Read every value below as a machine-learned estimate of what the stated method would give, not as a calculation or measurement. Some random noise has been added.

Estimated DFT (r2SCAN) predicts the segregation energy (negative when the best interface site is more stable than a site inside the semiconductor) for interstitial Mo in the interfacial region of RhSi/Ge(110) (remark: an idealized interface) to be about -2.79 eV.
Going by estimated DFT (r2SCAN), the bulk-to-interface segregation energy for an interface between Al and Si(110) containing a single W interstitial (remark: an idealized interface) should be -3.8 eV.
Checked the estimated hybrid DFT (HSE06) association energy (> 0 is attractive) for neutral pair from neutral constituents for an interstitial silver atom complexed with a lanthanum dopant on an aluminum site in aluminum nitride (AlN) and got 0.9 eV.
For substitutional N at the SiGe(110) face beneath a layer of Pb (remark: an idealized interface), estimated DFT (r2SCAN) gives the segregation energy (dopant energy at the best interface site minus that inside the semiconductor) as -1.7 eV.
Our estimated hybrid DFT (HSE06) estimate of the pair binding energy (positive = bound) for neutral pair from neutral constituents for a lithium–yttrium defect pair (Liᵢ–Y_Ga) in InGaZnO₄ (#10, ordered alloy) is about 0.8 eV.
Result for an overlayer of Fe(110) on NiGe(011) with H at 2/3 monolayer coverage at the buried interface (remark: not checked against measurements), estimated DFT (r2SCAN) level, film-substrate work of separation (including relaxation, with the impurity remaining on the surface where it is more stable): about 1.88 J/m².
The estimated DFT (r2SCAN) number for the work of separation of the Pt(111)/Ta3N5(110) interface with B at 0.94 monolayer coverage (remark: not checked against measurements) is 1.83 J/m².
Here the incremental binding energy (separate cluster and interstitial minus the combined complex, all neutral) for the Te4V cluster in α-germanium with Zr at an interstitial site attached is given by estimated hybrid DFT (HSE06) as 1.15 eV.
The estimated hybrid DFT (HSE06) functional places the binding energy (positive if they attract) (between neutral defects) for the Br-H pair (Br_O–H_O) in beta-Ga2O3 at 0.8 eV.
Turning to Cr(110) on LaScO3(100) with 2.2 atoms/nm² of O where the two meet (remark: this method failed a lab check: a work of adhesion's change between two substrates), the estimated r2SCAN+rVV10 interfacial work of separation amounts to 2.1 J/m².
Going by estimated DFT (r2SCAN), the relaxed work of separation (cost per unit area of detaching the film, with the impurity on the more favourable face) for the AgMg(110)/bixbyite-structured In2O3(110) stack with N at 1/2 monolayer coverage between the layers (remark: not checked against measurements) should be about 1.34 J/m².
The entry for an O$_\text{i}$-F$_\text{Ge}$ pair in α-germanium records the estimated hybrid DFT (HSE06) binding energy (positive if they attract) (between neutral defects) as 1.55 eV.
In the estimated DFT (r2SCAN) description of the H_i defect at the interface of ZrSi (FeB type) on Ge(100) (remark: an idealized interface), the energy of segregation (dopant at the optimal interface site minus dopant in the semiconductor) is about -1.02 eV.
Next is the defect in diamond-cubic Ge (Fd-3m) made by adding one Ti atom in an interstitial position to a dopant-vacancy complex of composition Ga2V, where estimated hybrid DFT (HSE06) puts the attachment energy (one extra neutral interstitial joining a neutral cluster, positive if bound) at about 2.4 eV.
The table lists the estimated DFT (r2SCAN) interfacial segregation energy (energy at the preferred interface site, taking the semiconductor interior as zero) for one Se atom in place of a host Ge atom at the buried interface of Pt (fcc)-covered Ge(110) (remark: an idealized interface) as -2.3 eV.
Estimated bulk-to-interface segregation energy for interstitial C at the interface that Si(111) forms with Cd (remark: an idealized interface) (estimated DFT (r2SCAN)): -0.7 eV.
Within the estimated r2SCAN+rVV10 approximation, the work of separation (relaxed separated slabs minus the joined interface, per unit area, with the impurity on its preferred side) for the interface between TiN(001) and NaCl(001) containing 6.5 atoms/nm² of F (remark: this method failed a lab check: a work of adhesion's change between two substrates) takes the value 0.5 J/m².
We report the estimated hybrid DFT (HSE06) binding energy (positive if they attract) (between neutral defects) for Mn at an interstitial site adjacent to a native O interstitial (Mn_i–O_i) in zircon-type HfSiO4 as 4.4 eV.
